Neural-network predictions for real and hypothetical materials

ML-r²SCAN+rVV10 and r²SCAN run on francium chloride (FrCl) [#225] finished: maximum polar-mode LO frequency ωLO = 166 cm-1
ML-r²SCAN run on TmLuO2(O2) [#10], for T = 300 K finished: phonon thermal diffusivity Dph = 5.6 mm²/s